These calculated values have been blurred a little, so none is exact

When C on O's site next to C on O's site in monoclinic ZrO2 (P21/c) is calculated with approximate HSE06 (remark: a level of C_O–C_O may be missing), the transition level above valence band (0/-2) is 4.25 eV.

We ran approximate HSE06 on a complex of a substitutional Sr impurity at the Hf site and a substitutional Sr impurity at the Hf site in monoclinic hafnium(IV) oxide and found that its binding energy (positive if they attract) (Sr_Hf(-2) + Sr_Hf(-2) → Sr_Hf–Sr_Hf(-4)) is -0.94 eV.